Task: estimate the ML-r²SCAN+U result for Cr4O5F2 (C2221) (T = 300 K).
Answer: lattice thermal conductivity κ_pure of isotopically pure material 20.5 W/(m·K)

Q: What does ML-r²SCAN give for CsTaMoO6 (Imma) (T = 300 K)?
A: The lattice thermal conductivity κ_pure of isotopically pure material is 2.13 W/(m·K).

Task: estimate the ML-r²SCAN result for Na4GaAl2Ir3S12Cl (Cc).
Answer: r2SCAN-BTE orientationally averaged lattice thermal conductivity at room temperature in the isotopically pure limit 1.26 W/(m·K)

Q: What does ML-r²SCAN+rVV10 give for Zn2SbGe (P212121) (temperature: 300)?
A: The r2SCAN-BTE orientationally averaged lattice thermal conductivity at room temperature in the isotopically pure limit is 1.92 W/(m·K).

Q: What does ML-r²SCAN+U give for CsCr(SeO3)2 (P2/m) (T = 300 K)?
A: The lattice thermal conductivity κ_pure of isotopically pure material is 2.39 W/(m·K).

Task: estimate the ML-r²SCAN result for BaZr(NO4)2 (P-3) (at 300 K).
Answer: lattice thermal conductivity κ_pure of isotopically pure material 0.96 W/(m·K)

Q: What does ML-r²SCAN+rVV10 give for ordered SrTe0.2S0.8 (I4/m) (T = 300 K)?
A: The lattice thermal conductivity κ_pure of isotopically pure material is 5.8 W/(m·K).

Q: What does ML-r²SCAN+U give for K14Mn7In2MoF48 (P63mc) (T = 300 K)?
A: The lattice thermal conductivity κ_pure of isotopically pure material is 0.62 W/(m·K).

Q: What does ML-r²SCAN give for SrCdO2 (Pnma)?
A: The r2SCAN-BTE orientationally averaged lattice thermal conductivity at room temperature in the isotopically pure limit is 4.6 W/(m·K).

Task: estimate the ML-r²SCAN+U result for Cu2ZnNiO5 (P-1) (at 300 K).
Answer: lattice thermal conductivity κ_pure of isotopically pure material 12.2 W/(m·K)

Task: estimate the ML-r²SCAN result for HgCaCdP2 (Cmc21) (at 300 K).
Answer: lattice thermal conductivity κ_pure of isotopically pure material 1.24 W/(m·K)

Task: estimate the ML-r²SCAN+rVV10 result for Cs5U2P3H5Se15 (C2/m).
Answer: r2SCAN-BTE orientationally averaged lattice thermal conductivity at room temperature in the isotopically pure limit 0.40 W/(m·K)

Q: What does ML-r²SCAN give for NaCa3SbO6 (R-3c)?
A: The r2SCAN-BTE orientationally averaged lattice thermal conductivity at room temperature in the isotopically pure limit is 4.1 W/(m·K).

Task: estimate the ML-r²SCAN result for Zr7I6Br8 (R3) (T = 300 K).
Answer: lattice thermal conductivity κ_pure of isotopically pure material 4.6 W/(m·K)

Q: What does ML-r²SCAN give for CsIn3 (I-4m2) (at 300 K)?
A: The lattice thermal conductivity κ_pure of isotopically pure material is 0.64 W/(m·K).

Task: estimate the ML-r²SCAN result for C14H23NO2 (P-1) (T = 300 K).
Answer: lattice thermal conductivity κ_pure of isotopically pure material 1.48 W/(m·K)